compound, space group, case, theory, formation enthalpy [eV]
Cs₆TaP₄, P6₃mc, "neutral vacant Ta site (VTa), tantalum-rich environment", ML-r2SCAN+rVV10, 4.08
CsThReN₄, P2₁/m, "neutral vacant Cs site (VCs), cesium-rich environment", ML-r²SCAN, 3.55
MnTiAl₂, P4/mmm, "neutral vacant Mn site (VMn), manganese-rich environment", ML-r²SCAN, 1.58
HgB₄As₄S, I-4, "neutral vacant B site (VB), boron-rich environment", ML-r2SCAN+rVV10, 1.58
La2Zr2O7, Pnnm, "neutral O vacancy, O-rich", ML-r²SCAN, 6.46
Cs4IrO5, I4, "neutral O vacancy, O-rich", ML-r²SCAN, 1.42
TiPt₃Al₂, P4/mmm, "neutral vacant Ti site (VTi), titanium-rich environment", ML-r²SCAN, 1.87
Pt₂AlGe, Pmc2₁, "neutral vacant Ge site (VGe), germanium-rich environment", ML-r²SCAN, 1.57
barium orthosilicate, Pnma, "neutral vacant Ba site (VBa), barium-rich environment", ML-r²SCAN, 9.42
Cu₁₂As₄Po₁₃, I-43m, "neutral vacant As site (VAs), arsenic-rich environment", ML-r²SCAN, 1.09
PdNi₆Ga₆, R-3m, "neutral vacant Ni site (VNi), nickel-rich environment", ML-r²SCAN, 0.34
Hf₂PbO₆, P-31m, "neutral vacant O site (VO), oxygen-rich environment", ML-r²SCAN, 2.55